Estimates, from a fitted model

# ML-estimated Debye temperature [kelvin]; ML-estimated linear thermal expansion coefficient [10⁻⁶ K⁻¹]; ML-estimated Young's modulus [GPa]; ML-estimated hardness [HV]; ML-estimated average atomic volume [Å³ per atom]
LiBiWO (space group P4/nmm) 190 15.1 85 360 16.26
ZnCu2SnS0.14Se3.86 250 9.4 67 250 22.9
Eu6IrO12 357 8.8 154 900 13.80
HoRe2 249 7.0 178 800 18.40
BaSi3 (space group I4/mmm) 345 13.6 76 400 23.2
Ca5Ga4Bi5 188 17.9 56 180 28.3
LaGaPt3 (space group P4/nmm) 235 11.2 143 440 18.51
DyOs2O2 290 7.3 217 800 13.37
Ba3Be2O5 349 12.7 103 582 15.68
Ag2GePbSe2S2 164 11.7 35.2 130 23.8
MgBe13 1175 10.9 250 731 9.07
Sr2Ca2SiO6 469 10.9 132 729 14.09
Nb4SiAu 346 8.0 250 1000 16.96
Ne0.96I0.04 93.4 44.4 4.60 42 19.66
Ag2GeSSe2 178 9.0 37.0 150 23.9
NbCrSe 306 10.9 144 560 16.39
Ca0.931Mg2.061Al0.0072Sn0.0008 362 21.0 48.2 210 28.5
Sc2Ir2O7 448 5.9 224 1400 10.87
MnSnP 326 16.2 107 400 18.43
RhAuP (space group P63/mmc) 245 10.8 131 390 15.01
Tm2BeS4 294 8.6 86 420 21.4
FeGaGe 370 16.8 151 460 14.41
CsTe2 122 31.5 21.2 90 43.2
NbIrB 372 6.7 363 1500 12.31